# ML estimates

AlSnO2(BO3) (space group Cmc21)
functional: ML-r²SCAN
bulk modulus K: 166 GPa

GdOF (space group P21/c)
functional: ML-HSE06
high-frequency relative permittivity: 3.16